Task: estimate the ML-r2SCAN+rVV10 result for 1L BiOI contacted by Mg(0001).
Answer: energy per unit area to separate the interface into unrelaxed slabs 0.25 J/m^2

Task: estimate the ML-r2SCAN+rVV10 result for 1L BiOCl contacted by TaN(100).
Answer: energy per unit area to separate the interface into unrelaxed slabs 1.20 J/m^2